ML-r²SCAN with HSE06 band edges predicts that the point defect N(F) in Cs4LiSnWO3F9 [No. 160] (in the growth limit that most favours this defect) (remark: further charges may be stable) has a formation energy with the Fermi level at midgap of 3.23 eV. ML-DFT-r2SCAN gives the C impurity in Al at T = 700 K a Gibbs free energy of grain boundary segregation of -0.46 eV.